{"formula": "lanthanum zirconate (110) with a hexagonal boron nitride (0001) overlayer", "xc": "ML-r²SCAN+rVV10 with HSE06 band edges", "valence offset (film less substrate) [eV]": 0.09}
{"formula": "glassy Ti₀.₅₃Ta₀.₃₃Ba₀.₁₄O₂.₀₃", "xc": "ML-DFT-r2SCAN", "remark": "a learned potential made the glass", "static dielectric constant": 23.0}